Rough figures, taken from calculations and perturbed at random

formula & symmetry & system & theory & remark & (−/3−) defect level above the top of the valence band [eV] \\
\hline
monoclinic HfO2 & P21/c & Sc on Hf's site next to Sr on Hf's site & approximate hybrid DFT (HSE06) & the host may rearrange around Sc_Hf–Sr_Hf(-1) & 1.79 \\